Estimates from a network trained on simulations for known or invented materials:

CsYSnI6 (P312, no. 149)
functional: ML-r2SCAN+rVV10 shifted to the HSE06 gap
refractive index extrapolated to infinite wavelength: 2.03